Estimates for ideal, clean interfaces

* SiO2 (001) (P4_32_12)/rhombohedral KLaO2 (10-14) interface: ML-estimated r²SCAN+rVV10 work of separation (WoS) 2.25 J/m2